Surrogate-model predictions

wurtzite GaN, I–Zn complex (IN–ZnGa)
functional: ML-estimated HSE06
pair binding energy (I_N[2+] + Zn_Ga[-] ⇌ (I_N–Zn_Ga)[+], positive = bound): 1.6 eV

4H-CSi [P6₃mc], As–Li complex (As_C–Liᵢ)
functional: estimated HSE06
pair binding energy (neutral defects, positive = bound): 1.04 eV

wurtzite AlN [P6₃mc], Si–W complex (SiAl–WAl)
functional: estimated HSE06
pair binding energy (EF = Ev + Eg/2, positive = bound): -0.42 eV

HfO₄Zr [Pc], Ag–La complex (AgHf–LaHf), an ordered alloy
functional: ML-predicted HSE06
pair binding energy (neutral defects, positive = bound): 0.93 eV

θ-Al2O3 [C2/m], B on Al's site next to Fe on Al's site
functional: estimated HSE06
pair binding energy (B_Al[+] + Fe_Al[+] ⇌ (B_Al–Fe_Al)[2+], positive = bound): -0.07 eV

monoclinic HfO2 [P21/c], Ta on Hf's site next to interstitial Cu
functional: estimated HSE06
pair binding energy (n-type limit, EF = Ec, positive = bound): 0.28 eV

zinc-blende AsGa, Ag–K complex (AgGa–KGa)
functional: estimated HSE06
pair binding energy (Ag_Ga[-] + K_Ga[0] ⇌ (Ag_Ga–K_Ga)[-], positive = bound): 0.4 eV

β-Ga2O3 [C2/m], Sn on Ga's site next to interstitial Co
functional: ML-estimated HSE06
pair binding energy (neutral defects, positive = bound): -0.43 eV